C5H5Cs [#62] by ML-r2SCAN+rVV10 => hole effective mass 5.2 m0
ScCr2Te4 [#227] by ML-r2SCAN+rVV10 => estimated band gap E_g 0.00 eV
amorphous Ag71Sn15N14 oxide by ML-r2SCAN+rVV10 (remark: a learned potential made the glass) => volumetric mass density 6.81 g/cm3
BiAl2S4 [P4/nnc], Cl on S's site, in the growth that favours it most by ML-r2SCAN with HSE06 band edges (remark: further charges may be stable) => E_form (E_F at midgap) 0.65 eV